Surrogate-model predictions

compound  symmetry  case  method  remark  result
monoclinic HfO₂  P2₁/c, no. 14  F at the O position complexed with P at the O position  surrogate hybrid DFT (HSE06)  shallow levels aren't counted  transition level above valence band (+8/+6) 0.92 eV
3C-SiC  -  Ge at the Si position complexed with H at an interstitial site  ML-hybrid DFT (HSE06)  shallow levels aren't counted  transition level above valence band (+1/-1) 1.85 eV